Output of a DFT surrogate for real and hypothetical materials

CaILuO$_{6}$ [P$\bar{3}$1c, No. 163]
functional: ML-r2SCAN
distance to the next valence band: 0.00 eV

intermetallic Y$_{3}$Zn$_{2}$Ir [P$\bar{3}$m1, No. 164]
functional: ML-r2SCAN
width of hyperbolic range: 0.00 eV

B$_{6}$BrFr$_{3}$H$_{12}$S$_{4}$ [P6$_{3}$mc, No. 186]
functional: ML-r2SCAN
electronic polarisability: 41 Å³ per formula unit

At$_{2}$OS$_{8}$Sc$_{2}$Y [P$\bar{1}$, No. 2]
functional: ML-r2SCAN
estimated least direct gap: 0.9 eV

thallium strontium tantalum selenide TlSrTaSe$_{4}$ [P2$_{1}$/m, No. 11]
functional: ML-r2SCAN+rVV10
estimated least direct gap with spin-orbit coupling: 2.2 eV

AgRh$_{3}$Sb$_{2}$ [P$\bar{3}$m1, No. 164]
functional: ML-r2SCAN
cohesive energy: 4.3 eV/atom

intermetallic MoNi$_{15}$Zn$_{4}$ [P4/mmm, No. 123]
functional: ML-r2SCAN
least unscreened plasma energy over polarisations: 1.9 eV

AsHO$_{2}$ [Cc, No. 9]
functional: ML-r2SCAN
hole Frohlich coupling: 4

S$_{2}$TeY$_{2}$ [P$\bar{3}$m1, No. 164]
functional: ML-r2SCAN+rVV10
electron density of states mass: 1.3 m_e

rhenium boride Re$_{2}$B$_{3}$ [P6$_{3}$/mmc, No. 194]
functional: ML-r2SCAN
volume: 9.6 Å³/atom

scandium gold carbide Sc$_{2}$AuC [P6$_{3}$/mmc, No. 194]
functional: ML-r2SCAN
Young's modulus: 118 GPa

CaZnAl4 [Cmcm]
functional: ML-r2SCAN
lowest plasma frequency: 4.0 eV